Estimates, from a fitted model

# ML-estimated thermal expansion coefficient α [10⁻⁶/K]; ML-estimated bulk modulus [gigapascals]; ML-estimated Debye temperature [K]; ML-estimated formation enthalpy per atom [eV atom⁻¹]
K10AlSi6 = 32 19 230 -0.18
BaLi0.95K0.05F2.8O0.1 = 28 72 390 -3.8
FeHg2H6 = 25 37 210 0.12
BrCl5 = 47 6.7 140 -0.14
Ag2Br = 30 48 150 -0.27
Al4Sn3O12 = 5.9 200 610 -2.7
Ca3B2As4 = 13 47 300 -0.72
Na0.97Li0.03 = 63 6.8 160 0.00
Mg3.49Dy0.01Sb1.9Bi0.1 = 22 40 230 -0.47
Nd0.9Y0.1 = 13 33 160 -0.06
Na0.8K0.2I = 43 15 150 -1.5
SrSm2O4 = 11 110 390 -3.6
DyOF = 13 140 400 -4.2
TmNbS4 = 10 74 270 -1.6
Fe2Te2O7 = 11 69 340 -1.4
Tl0.9K0.1InSe2 = 9 25 150 -0.60